Co5Ga2Cr6Ta9Y2 (space group Pn-3m, no. 224)
functional: ML-r2SCAN
bulk modulus B: 170 GPa

Ga2CdLi3NaF12 (space group Imm2, no. 44)
functional: ML-r2SCAN
bulk modulus B: 66 GPa

C8H10P2OS (space group P-1, no. 2)
functional: ML-r²SCAN+rVV10
bulk modulus B: 10.6 GPa

CaPuSe3 (space group Pnma)
functional: ML-r²SCAN+rVV10
bulk modulus B: 56 GPa

Co4Sr3BaO12 (space group Im-3, no. 204)
functional: ML-r²SCAN+U
bulk modulus B: 150 GPa

sodium metaphosphate (space group R3c, no. 161)
functional: ML-r²SCAN+rVV10
bulk modulus B: 49.6 GPa

Zr12GeSn3 (space group P4/mmm, no. 123)
functional: ML-r2SCAN
bulk modulus B: 107 GPa

Sn2InLa4 (space group Pmmn, no. 59)
functional: ML-r2SCAN
bulk modulus B: 46.4 GPa

CoErB (space group P4/nmm, no. 129)
functional: ML-PBEsol
bulk modulus B: 103 GPa

PuNiBaS3 (space group Cmcm, no. 63)
functional: ML-r2SCAN
bulk modulus B: 59 GPa

Sr3Ca3Sb2N2 (space group P63/mmc)
functional: ML-r²SCAN+rVV10
bulk modulus B: 53 GPa

V5Ir2Ru5Pt3Rh5 (space group Cmm2)
functional: ML-r2SCAN
bulk modulus B: 296 GPa

Y2NdTe3 (space group P-62m)
functional: ML-r2SCAN
bulk modulus B: 63 GPa

SrAgZn2 (space group R3m)
functional: ML-r2SCAN
bulk modulus B: 45.8 GPa

PdRh5V4 (space group P4/mmm, no. 123)
functional: ML-r2SCAN
bulk modulus B: 232 GPa

AlGaTi4N2 (space group P-6m2, no. 187)
functional: ML-r2SCAN
bulk modulus B: 169 GPa